Estimated by a model fitted to DFT

| crystal | theory | remark | work of separation [J/m²] |
|---|---|---|---|
| NiSi2(111)/IrSi(101) stack | estimated r2SCAN+rVV10 | - | 2.71 |
| P42/mnm MoO2(100) on P-421m AgYTe2(101) | estimated r2SCAN+rVV10 | this method failed a lab check: work of separation | 1.12 |
| WC(10-10)/NiSi(001) stack | estimated r2SCAN+rVV10 | - | 3.52 |
| YH2(111)/CoSn2(101) stack | estimated r2SCAN+rVV10 | - | 1.42 |